Predictions of a model fitted to DFT for possibly hypothetical materials.

[ML-PBEsol + SOC] Hf5Ga2Sn3Bi2Ir3 [P3m1]: room-temperature resistivity = 75 μΩ·cm